Estimates, from a fitted model

# ML-estimated enthalpy of formation [eV/atom]; ML-estimated modulus of compression [GPa]; ML-estimated average volume per atom [Å^3]
Ca3InO = -1.58 56 23.2
C2/c TaBaO3 = -3.14 186 13.58
B2Pt2S7 = -0.43 36.9 18.20
Cs3LaTe3 = -1.47 13.5 47.8
MgFe8PN3 = -0.27 186 10.53
GaSiAsO6 = -2.21 74 12.22
HgRb6Se4 = -1.16 18.3 37.3
MgLi18As3S15I5 = -1.12 26.9 21.9
barium orthogermanate = -2.83 74 17.03
Ia-3 Be3P2 = -0.48 102 12.69
Ta2S17 = -0.44 13.7 23.9
TbSbS4 = -1.08 50.1 23.6
GdNaRb2Cl6 = -2.43 21.7 29.9
InCl3 = -1.40 13.4 26.5
Sb3Ge5 = -0.01 53 24.0
MnSiF3 = -2.67 55 14.00
CoH2Br2O = -0.87 18.2 16.82
Ni2Nb = -0.23 202 13.07
Er4.2RhMg0.8 = -0.43 63 26.0
AlTi2 = -0.31 110 16.67
Cu1.8Se0.22S0.78 = -0.23 84 15.56
MnAs0.939Bi0.029 = -0.30 35.6 17.43
Cmce TmSb2 = -0.78 64 26.4
MoYb2O2 = -2.40 133 14.89